At the ML-DFT-r2SCAN level, FeGa13 [C2/m] shows a mean acoustic wave velocity of 2.18 km/s.